# Learned estimates of DFT results (not simulated directly)

ML-r2SCAN predicts that CoO₅SiY (P6₃/mcm, no. 193) has an electronic permittivity of 4.52.
ML-r2SCAN predicts that amorphous SiO₂/HfO₂ with a dipole layer of Sr oxide (3.6×10¹⁴ cations/cm²) (remark: a learned potential made the glass; this method failed a lab check; the HfO2 is largely crystalline) has a threshold shift of -1.148 V.
ML-r2SCAN+rVV10 gives fcc Au(100) on a trigonal SrGeTeO₆(112̄0) substrate, lattice match 2 (remark: this method failed a lab check) a work of separation of 1.05 J/m².
ML-r2SCAN+rVV10 predicts that GeHfO₅Rb₂ (Cmcm, no. 63) has a bulk modulus of 87 GPa.